formula & symmetry & case & theory & remark & result \\
\hline
tetragonal Hf$_{5}$Se$_{4}$ & I4/m & - & ML-r2SCAN & - & plasma frequency 2.70 eV \\
titanium diboride on top of silicon(110) & - & - & ML-r2SCAN with HSE06 band edges & this method failed a lab check & electron barrier 0.46 eV \\
AuLu deposited on hafnium oxide & - & - & ML-r2SCAN & a learned potential made the glass; this method failed a lab check & effective work function 3.38 eV \\
interface of gallium antimonide with AlAs$_{0.75}$P$_{0.25}$, (001) orientation, at the in-plane lattice constant of InP & - & - & ML-HSE06 + spin-orbit coupling & this method failed a lab check & electron barrier from the first layer into the second -0.44 eV \\
SrPd2Ga3 & P6/mmm & (10-10) surface & an ML model of the study of adsorption in HSE06+D4 (starting from r2SCAN's structures) & - & adsorption energy of H by HSE06+D4 -0.39 eV \\
triclinic Cs$_{6}$LiZnCo$_{3}$F$_{16}$ & P1 & - & ML-HSE06 & - & electronic permittivity 2.31 \\
hafnium(10-10)/hafnium carbide (100) junction & - & - & ML-r2SCAN+rVV10 & this method failed a lab check & work of separation 3.51 J/m² \\
RhPd2Cu & P4/mmm & - & ML-r2SCAN & - & estimated band gap 0.00 eV \\
calcium fluoride (110)/gallium(II) sulfide (0001) heterointerface & - & - & ML-r2SCAN+rVV10 with HSE06 band edges & - & valence offset (film less substrate) -2.79 eV \\
monoclinic GdBi$_{4}$O$_{8}$(11-3) & Cm & - & ML-r2SCAN & - & work function 4.32 eV \\
MnSi on InP(110) & - & - & ML-r2SCAN & - & interface energy 2.03 J/m² \\
orthorhombic Sc$_{2}$Mo$_{3}$O$_{12}$ & - & Ni$_\text{i}$ & an ML model of the study of a defect (r2SCAN, against HSE06's band edges, with one trapped carrier's self-interaction removed) & further charges may be stable & defect's formation energy in mid-gap, under the growth that favours it 0.07 eV \\
monoclinic FeSbO$_{2}$Br$_{2}$ & C2/c & - & ML-GW (G0W0@r2SCAN) & - & estimated band gap 2.39 eV \\
CaHf(AsO4)2 & C2/m & (101) surface, from the bulk band edges & ML-HSE06 & - & ionization energy 8.64 eV \\
Ca2La2Zn3 & R-3m & Zn migration by the interstitial mechanism, path: the easiest & ML-r2SCAN on a learned potential's paths & - & migration barrier 0.39 eV \\
amorphous 84.6SiO$_{2}$-9.9Al$_{2}$O$_{3}$-5.5WO$_{3}$ (mol%) & - & - & ML-r2SCAN+rVV10 & a learned potential made the glass & density 2.52 g/cm³ \\
hexagonal Ba$_{4}$Nb$_{2}$O$_{9}$ & P6$_{3}$/m & F$_\text{O}$ & ML-r2SCAN with HSE06 band edges & further charges may be stable & transition level above valence band (0/-1) 4.35 eV \\
trigonal Se$_{3}$Ga$_{3}$Al & P-3m1 & - & ML-r2SCAN & - & phonon-limited resistivity at 300 K 42.3 μΩ cm \\
orthorhombic YPdNi(012) & Pmma & - & ML-r2SCAN & - & work function 3.53 eV \\
rhombohedral Mo$_{14}$PdRuSe$_{32}$ & R3 & - & ML-r2SCAN+rVV10 & - & shear modulus 27.2 GPa \\
amorphous Sr$_{0.76}$Al$_{0.15}$Zr$_{0.09}$O$_{0.709}$N$_{0.304}$ & - & - & ML-r2SCAN & a learned potential made the glass & static dielectric constant 15.3 \\
amorphous Sn83Ga14Ba3 oxide & - & - & ML-r2SCAN+rVV10 & a learned potential made the glass & formation energy -1.79 eV/atom \\
hexagonal BaPtSb & P-6m2 & - & ML-PBEsol + spin-orbit coupling & - & phonon-limited resistivity at 300 K 45.7 μΩ cm \\
rhombohedral MgInCSeO$_{6}$ & R-3c & - & ML-r2SCAN & - & mean linear thermal expansion at 300 K 9.5 ppm/K \\